Machine-learning estimates, not calculations

When a complex of an yttrium atom occupying a zirconium site and a zirconium vacancy in HfZrO4 (Pc) (an ordered alloy) is calculated with ML-HSE06, the energy released by the reaction Y_Zr(-1) + v_Zr(-1) → Y_Zr–v_Zr(-2) is 0.1 eV.